Surrogate-model predictions

Task: estimate the ML-r2SCAN+rVV10 result for a film of Au(111) on BaTiF6(01-12) (remark: this method failed a lab check: work of separation).
Answer: work of separation W_sep 0.3 J m⁻²

Q: What does ML-r2SCAN+rVV10 give for a film of PtGe2(010) on ZrSi2(021)?
A: The work of separation W_sep is 2 J m⁻².